Values estimated by a neural network for possibly hypothetical materials (not simulated directly).

ML-HSE06 gives SrSbF5 (space group Pbcm) an estimated bandgap of 6.16 eV.
ML-HSEsol gives HfGa2Ge3Au2O12 (space group P-1, No. 2) an estimated bandgap of 2.17 eV.
ML-HSE06 predicts that Pb2TeCl2 (space group Pnma, No. 62) has an estimated bandgap of 1.94 eV.
ML-HSE06 gives BaPO3Cl (space group Pbam, No. 55) an estimated bandgap of 6.94 eV.
an ML model of an optimally tuned hybrid with spin-orbit coupling predicts that Rb4Ba5Ge2H4S13 (space group P3221, No. 154) has an estimated bandgap of 4.45 eV.
ML-HSE06 predicts that C13H9ClTe4 (space group P21, No. 4) has an estimated bandgap of 1.90 eV.
ML-HSE06 predicts that La6Sb2PTe3 (space group P-6m2, No. 187) has an estimated bandgap of 0.00 eV.
ML-HSE06 gives Y13Mn3AgAu18S32 (space group Pnna) an estimated bandgap of 1.39 eV.
ML-HSE06 predicts that Cr15Ta16PoO88 (space group R3m, No. 160) has an estimated bandgap of 2.99 eV.
ML-HSE06 gives Cs4Bi3SbSe8 (space group P-1, No. 2) an estimated bandgap of 2.02 eV.
ML-HSEsol predicts that Ni7Cd8SnTe8S8 (space group Cm, No. 8) has an estimated bandgap of 0.53 eV.
ML-HSE06 gives CeMgTiZnN4 (space group P-1, No. 2) an estimated bandgap of 2.37 eV.
ML-HSE06 predicts that scandium trihydride (space group Pca21, No. 29) has an estimated bandgap of 0.35 eV.
ML-G0W0 with spin-orbit coupling gives Cs2AgTaSe4 (space group Fddd, No. 70) an estimated bandgap of 3.71 eV.
ML-evGW0 gives Cs2RbAcCl6 (space group C2/m, No. 12) an estimated bandgap of 8.60 eV.
ML-DD-r²SCANH with spin-orbit coupling gives Tb16Nd7AlO36 (space group P2/m) (remark: 4f levels left out) an estimated bandgap of 6.15 eV.
ML-HSE06 gives La5Mn5O16 (space group P1, No. 1) an estimated bandgap of 0.42 eV.
ML-HSE06 gives CuPO4 (space group I-4, No. 82) an estimated bandgap of 1.97 eV.
ML-GW (G0W0@r²SCAN) predicts that MgMn2Mo3O12 (space group P2/c, No. 13) has an estimated bandgap of 2.67 eV.
ML-HSE06 predicts that AlCrGaCu3O7 (space group Cmc21) has an estimated bandgap of 2.45 eV.
ML-HSE06 predicts that ordered Na3Ta0.25Nb0.75Se3S (space group C2/c, No. 15) has an estimated bandgap of 2.50 eV.
ML-HSE06 predicts that Ca2CuTiO5 (space group P21/m) has an estimated bandgap of 3.24 eV.
ML-HSE06 gives Ag16ScGa7B8O32 (space group I-4) an estimated bandgap of 1.87 eV.
ML-HSE06 predicts that KMgVF6 (space group P312) has an estimated bandgap of 3.69 eV.
ML-HSE06 predicts that RuBi4SiO7(BO3)2 (space group P1, No. 1) has an estimated bandgap of 2.21 eV.
ML-HSE06 gives Cu6OF11 (space group P1, No. 1) an estimated bandgap of 2.09 eV.
ML-HSE06 gives Sc2Te9 (space group P-1, No. 2) an estimated bandgap of 0.73 eV.
ML-HSE06 predicts that La2PH2I (space group P-3m1, No. 164) has an estimated bandgap of 1.89 eV.
ML-HSE06 gives TaMoSi2Sb2 (space group P4mm, No. 99) an estimated bandgap of 0.00 eV.
ML-HSE06 gives Ag18TiP6Se5O18 (space group P3, No. 143) an estimated bandgap of 1.11 eV.
ML-HSE06 gives Ba4Pb3BiO12 (space group P2/m) an estimated bandgap of 0.00 eV.
ML-HSE06 gives RbReO2F4 (space group P-421m) an estimated bandgap of 5.10 eV.